Task: estimate the ML-r2SCAN result for MnGa₆Ir₃Rh₆ (I4mm, no. 107).
Answer: transverse elastic wave velocity vt 2.68 km/s

Task: estimate the ML-r2SCAN+rVV10 result for WO₃(N₂O₄) (Imm2, no. 44).
Answer: transverse elastic wave velocity vt 1.83 km/s

Task: estimate the ML-r2SCAN result for Sr2AgAu7 (P-4m2).
Answer: transverse elastic wave velocity vt 0.994 km/s

Task: estimate the ML-r2SCAN result for CuMnSb₂ (P-31m, no. 162).
Answer: transverse elastic wave velocity vt 2.06 km/s

Q: What does ML-r2SCAN give for CaLaCu₃Si (Cmmm, no. 65)?
A: The transverse elastic wave velocity vt is 2.22 km/s.

Q: What does ML-r2SCAN+rVV10 give for Ba4NbBiPO3 (P-1)?
A: The transverse elastic wave velocity vt is 1.88 km/s.

Q: What does ML-r2SCAN give for Ba₂PtZrO₆ (R-3, no. 148)?
A: The transverse elastic wave velocity vt is 3.26 km/s.

Q: What does ML-r2SCAN+rVV10 give for C9Br16DyNaO9 (P-1)?
A: The transverse elastic wave velocity vt is 1.36 km/s.

Task: estimate the ML-r2SCAN+rVV10 result for Li₆Nb₅WOF₃₅ (P1, no. 1).
Answer: transverse elastic wave velocity vt 1.92 km/s

Q: What does ML-r2SCAN give for Y₄NiRh₃ (Pmmm, no. 47)?
A: The transverse elastic wave velocity vt is 2.18 km/s.

Q: What does ML-r2SCAN give for CsMoO₄ (P-1, no. 2)?
A: The transverse elastic wave velocity vt is 1.63 km/s.

Task: estimate the ML-r2SCAN+rVV10 result for Ag₂Ga₂Te₃S (C2, no. 5).
Answer: transverse elastic wave velocity vt 1.73 km/s

Task: estimate the ML-r2SCAN result for Ca₅Cu₄Bi (P4/mmm, no. 123).
Answer: transverse elastic wave velocity vt 2.08 km/s

Q: What does ML-r2SCAN+U give for CoAlF5 (C2/c)?
A: The transverse elastic wave velocity vt is 3.61 km/s.

Task: estimate the ML-r2SCAN result for Mg₂Sc₃Fe₂C₄S (P3m1, no. 156).
Answer: transverse elastic wave velocity vt 4.38 km/s

Q: What does ML-r2SCAN give for Sc₆As₂P₃Se (C2/m, no. 12)?
A: The transverse elastic wave velocity vt is 4.03 km/s.